Surrogate-model predictions for real and hypothetical materials.

| formula | space group | functional | remark | result |
|---|---|---|---|---|
| Ba₂Sc₂Sn₂O₇ | No. 173 | ML-r2SCAN meta-GGA | - | energy of formation -2.80 eV per atom |
| silicon/a-Ga₀.₇Nb₀.₃O₁.₈ interface | - | ML-r²SCAN with hybrid band edges | a learned potential made the glass; this method failed a lab check | electron barrier 0.31 eV |